glassy Si₀.₆₅Na₀.₂₁B₀.₁₄Ox by ML-r2SCAN with HSE06's shift (remark: a learned potential made the glass; this method failed a lab check) → predicted Tauc gap 6.68 eV
amorphous Ge19As11S70 by ML-r2SCAN with HSE06's shift (remark: a learned potential made the glass; this method failed a lab check) → predicted Tauc gap 2.44 eV
glassy Al–Ge–Te–Se (40 at.% Al, 14 at.% Ge, 29 at.% Te and 17 at.% Se) by ML-r2SCAN with HSE06's shift (remark: a learned potential made the glass; this method failed a lab check) → predicted Tauc gap 1.38 eV
glassy Pb₀.₅₆Bi₀.₃₂Te₀.₁₂Ox by ML-r2SCAN with HSE06's shift (remark: a learned potential made the glass; this method failed a lab check) → predicted Tauc gap 2.88 eV
amorphous Zr47Sr36N17 oxide by ML-r2SCAN with HSE06's shift (remark: a learned potential made the glass; this method failed a lab check) → predicted Tauc gap 4.36 eV
glassy Ge–Si–Te–Se (12 at.% Ge, 18 at.% Si, 66 at.% Te and 4 at.% Se) by ML-r2SCAN with HSE06's shift (remark: a learned potential made the glass; this method failed a lab check) → predicted Tauc gap 0.82 eV
amorphous Zr93Ca7 oxynitride with 48% N by ML-r2SCAN with HSE06's shift (remark: a learned potential made the glass; this method failed a lab check) → predicted Tauc gap 3.01 eV
amorphous Te21Sb20Se59 by ML-r2SCAN with HSE06's shift (remark: a learned potential made the glass; this method failed a lab check) → predicted Tauc gap 0.99 eV
amorphous La46Al29Hf20Ti5 oxide by ML-r2SCAN with HSE06's shift (remark: a learned potential made the glass; this method failed a lab check) → predicted Tauc gap 4.93 eV
amorphous Ge22Si78 by ML-r2SCAN with HSE06's shift (remark: a learned potential made the glass; this method failed a lab check) → predicted Tauc gap 1.24 eV
glassy Si₀.₆₈Al₀.₂₄Ti₀.₀₈Ox by ML-r2SCAN with HSE06's shift (remark: a learned potential made the glass; this method failed a lab check) → predicted Tauc gap 4.64 eV
glassy Si-B-Al-O-N (cation ratio Si:B:Al = 42:31:27, N/(N+O) = 0.24) by ML-r2SCAN with HSE06's shift (remark: a learned potential made the glass; this method failed a lab check) → predicted Tauc gap 5.69 eV
glassy Si–As–Te (13 at.% Si, 59 at.% As and 28 at.% Te) by ML-r2SCAN with HSE06's shift (remark: a learned potential made the glass; this method failed a lab check) → predicted Tauc gap 0.84 eV
amorphous Mo55Ti27Ge18 oxide by ML-r2SCAN with HSE06's shift (remark: a learned potential made the glass; this method failed a lab check) → predicted Tauc gap 4.03 eV
glassy Bi₀.₇₄Pb₀.₁₇Zn₀.₀₉Ox by ML-r2SCAN with HSE06's shift (remark: a learned potential made the glass; this method failed a lab check) → predicted Tauc gap 2.90 eV
amorphous Si48Al22Ge19Hf11 oxide by ML-r2SCAN with HSE06's shift (remark: a learned potential made the glass; this method failed a lab check) → predicted Tauc gap 5.72 eV
amorphous Ti86Hf14 oxide by ML-r2SCAN with HSE06's shift (remark: a learned potential made the glass; this method failed a lab check) → predicted Tauc gap 4.04 eV
glassy Ge–Te–Se (32 at.% Ge, 20 at.% Te and 48 at.% Se) by ML-r2SCAN with HSE06's shift (remark: a learned potential made the glass; this method failed a lab check) → predicted Tauc gap 1.07 eV
melt-quenched amorphous In–As (78 at.% In and 22 at.% As) by ML-r2SCAN with HSE06's shift (remark: a learned potential made the glass; this method failed a lab check) → predicted Tauc gap 0.54 eV
glassy Hf₀.₆₆Si₀.₁₆Ba₀.₁₂Al₀.₀₆Ox by ML-r2SCAN with HSE06's shift (remark: a learned potential made the glass; this method failed a lab check) → predicted Tauc gap 5.69 eV
glassy tellurium germanium oxide (Ge/(Te+Ge) = 0.16) by ML-r2SCAN with HSE06's shift (remark: a learned potential made the glass; this method failed a lab check) → predicted Tauc gap 3.65 eV
glassy Pb₀.₅₈Ti₀.₄₂Ox by ML-r2SCAN with HSE06's shift (remark: a learned potential made the glass; this method failed a lab check) → predicted Tauc gap 3.37 eV
amorphous Si43Hf35Al22 oxynitride with 50% N by ML-r2SCAN with HSE06's shift (remark: a learned potential made the glass; this method failed a lab check) → predicted Tauc gap 4.02 eV
amorphous Ge33Ta28Si26Mo13 oxide by ML-r2SCAN with HSE06's shift (remark: a learned potential made the glass; this method failed a lab check) → predicted Tauc gap 4.57 eV